TaNbCu2Al2 [Amm2]
functional: ML-r²SCAN
estimated energy gap: 0.0 eV